These calculated values have been blurred a little, so none is exact.

With approximate HSE06 hybrid DFT, the change in the band offsets of Ge relative to Si<sub>0.25</sub>Ge<sub>0.75</sub> for the O interstitial at the interface between the Ge layer and the underlying Si<sub>0.25</sub>Ge<sub>0.75</sub>(001) (1.59×10¹⁴ cm⁻²) (remark: the alloy is an ordered stand-in) is -0.05 eV.
The approximate r2SCAN meta-GGA number for the change in the band offsets of Si<sub>0.5</sub>Ge<sub>0.5</sub> relative to Ge of Si<sub>0.5</sub>Ge<sub>0.5</sub> on Ge(001) with a substitutional Pb impurity (Ge or Si site) at the interface (0.78×10¹⁴ cm⁻²) (remark: the alloy is an ordered stand-in) is 0.0 eV.
Turning to interfacial Ga-site Sc in the InAs/GaSb(001) heterostructure (1.33×10¹⁴ cm⁻²), the approximate r2SCAN meta-GGA shift of the VBO and CBO (InAs − GaSb) amounts to -0.05 eV.
For interfacial As-site Bi in the In<sub>0.5</sub>Al<sub>0.5</sub>As/In<sub>0.5</sub>Ga<sub>0.5</sub>As(001) heterostructure (1.44×10¹⁴ cm⁻²), the approximate r2SCAN meta-GGA shift of the VBO and CBO (In<sub>0.5</sub>Al<sub>0.5</sub>As − In<sub>0.5</sub>Ga<sub>0.5</sub>As) is 0.00 eV.
Modelling Fe in place of Al or Ga at the interface of Al0.25Ga0.75N on GaN(0001) (2.85×10¹⁴ per cm²) with approximate r2SCAN meta-GGA, one finds that the shift of the VBO and CBO (Al<sub>0.25</sub>Ga<sub>0.75</sub>N − GaN) is 0.03 eV.
Approximate HSE06 hybrid DFT puts the shift of the VBO and CBO (Al<sub>0.25</sub>Ga<sub>0.75</sub>N − GaN) for Sb in place of N at the interface of Al0.25Ga0.75N on GaN(0001) (2.85×10¹⁴ per cm²) at about -0.15 eV.
In the case of Pb in place of Ge or Si at the interface of Si0.75Ge0.25 on Si(001) (1.69×10¹⁴ per cm²) (remark: the alloy is an ordered stand-in), the change in the band offsets of Si<sub>0.75</sub>Ge<sub>0.25</sub> relative to Si from approximate HSE06 hybrid DFT is about 0.0 eV.
Applied to interfacial As-site Sb in the In<sub>0.5</sub>Al<sub>0.5</sub>As/In<sub>0.5</sub>Ga<sub>0.5</sub>As(001) heterostructure (1.44×10¹⁴ cm⁻²), approximate HSE06 hybrid DFT gives the shift of the VBO and CBO (In<sub>0.5</sub>Al<sub>0.5</sub>As − In<sub>0.5</sub>Ga<sub>0.5</sub>As) as about 0.00 eV.
Modelling Sb in place of N at the interface of Al0.25Ga0.75N on GaN(0001) (2.85×10¹⁴ per cm²) with approximate HSE06 hybrid DFT, one finds that the shift of the VBO and CBO (Al<sub>0.25</sub>Ga<sub>0.75</sub>N − GaN) is -0.15 eV.
For the shift of the VBO and CBO (InAs − GaSb) for N in place of Sb at the interface of InAs on GaSb(001) (1.33×10¹⁴ per cm²), the approximate HSE06 hybrid DFT value is 0.1 eV.
Q: What is the approximate r2SCAN meta-GGA shift of the VBO and CBO (AlAs − GaAs) for the hydrogen interstitial at the interface between AlAs and the GaAs(001) substrate (1.56×10¹⁴ cm⁻²) (remark: a nearly equal site gives another shift)? A: about -0.09 eV.
Approximate HSE06 hybrid DFT | the chlorine interstitial at the interface between Al<sub>0.25</sub>Ga<sub>0.75</sub>As and the GaAs(001) substrate (1.56×10¹⁴ cm⁻²) | shift of the VBO and CBO (Al<sub>0.25</sub>Ga<sub>0.75</sub>As − GaAs) | about 0.04 eV
The predicted change in the band offsets of GaP relative to Si for O_i at the GaP/Si(001) heterointerface (0.84×10¹⁴ cm⁻²), using approximate r2SCAN meta-GGA, is about 0.01 eV.
Method: approximate HSE06 hybrid DFT; property: shift of the VBO and CBO (In<sub>0.5</sub>Ga<sub>0.5</sub>As − InP); structure: B_Ga or B_In at the In<sub>0.5</sub>Ga<sub>0.5</sub>As/InP(001) interface (1.43×10¹⁴ cm⁻²); value: about 0.01 eV.
